{"compound": "Rh₇AlNa₈K₁₆F₄₈", "space_group": "P-4m2", "method": "ML-HSE06", "R (below E_g)": 0.0343}
{"compound": "V4Pd5Rh4", "space_group": "I4/m", "method": "ML-r2SCAN", "T_MF [K]": 235}
{"compound": "Ti5O2", "space_group": "C2/c", "method": "ML-r2SCAN", "real part ε_1 of the complex permittivity for 633 nm light": 4.1}
{"compound": "CaZnVO4F", "space_group": "C2/c", "method": "ML-r2SCAN with spin–orbit coupling", "valence-band spin-splitting strength α_v [eV Å]": 0.0000}
{"compound": "V₃CoS₉", "space_group": "Cc", "method": "ML-r2SCAN+U", "phonon free energy F_ph(50 K) [meV/atom]": 48.5}
{"compound": "Cu₄Mn₉Mg₃Ge₈", "space_group": "P2/m", "method": "ML-r2SCAN", "absorption cross section per unit volume of a small sphere in water from 700 to 1350 nm [μm²/μm³]": 4.67}
{"compound": "Pt₂ZrAgSr", "space_group": "I-4m2", "method": "ML-r2SCAN", "E_coh (SOC) [eV/atom]": 4.87}
{"compound": "C₆H₁₀LuN₃O₁₁P₂", "space_group": "C2/c", "method": "ML-r2SCAN+rVV10", "average acoustic velocity [km/s]": 2.67}
{"compound": "Sr₃BaSi₂Ge₄", "space_group": "P4/m", "method": "ML-r2SCAN", "ε_2^inter(2 eV)": 12.2}
{"compound": "Rh₂Sc₃", "space_group": "I4/mmm", "method": "ML-r2SCAN", "volume [Å^3/atom]": 18.6}
{"compound": "TaCl₅", "space_group": "Pnma", "method": "ML-r2SCAN with spin–orbit coupling", "VB spin splitting [meV]": 0.00}
{"compound": "Fe₂Sr₂O₅", "space_group": "Fmmm", "method": "ML-r2SCAN+U shifted to the HSE06 gap", "long-wavelength limit of the optical refractive index n_∞": 2.06}
{"compound": "AgAlSc", "space_group": "Cmcm", "method": "ML-r2SCAN", "color coordinate L*": 77.6}
{"compound": "C₈H₁₀BCaO₁₀", "space_group": "P-1", "method": "ML-r2SCAN+rVV10", "bulk modulus under hydrostatic loading [GPa]": 23}
{"compound": "InPt₂Ti₂Sb", "space_group": "I-42d", "method": "ML-r2SCAN", "r2SCAN gap without SOC [eV]": 0.88}
{"compound": "PdVS5", "space_group": "Cmcm", "method": "ML-r2SCAN+rVV10", "R_min at the reflectivity dip [%]": 39.0}